Learned estimates of DFT results for known or invented materials (not calculations):

Calculations on a stack of two LiOH monolayers with ML-r2SCAN+rVV10 (remark: this method failed a lab check) yield a work of separation of 0.307 J/m^2.
Calculations on RbLa7YPO15 (space group P21) with ML-r²SCAN yield an estimated VBM–CBM gap of 3.95 eV.